# Estimates from a network trained on simulations for known or invented materials (not first-principles results)

| Crystal | Space group | Case | Theory | Remark | Formation energy with the Fermi level at midgap [eV] |
|---|---|---|---|---|---|
| CdZnSi2P4 | I-4, tetragonal | Mn_{i}, optimal growth conditions for forming the defect | ML-r2SCAN with HSE06 band edges | further charges may be stable | 1.89 |
| InAl3Te6 | Pm, monoclinic | Te_{In}, optimal growth conditions for forming the defect | ML-r2SCAN+rVV10 with HSE06 band edges | further charges may be stable | 0.94 |